These calculated values have been blurred a little, so none is exact

approximate r²SCAN predicts that germanium interstitial migration in 3C-CSi (q = +4) has a migration barrier for 3D percolation of 4.09 eV.

approximate HSE06 gives titanium interstitial migration in α-quartz GeO2 (q = +4) an E_mig along [0 0 1] of 1.15 eV.